Within ML-r2SCAN, Tb2RuSb2 [C2/m] is found to have an ε_2^inter(1.5 eV) of 18.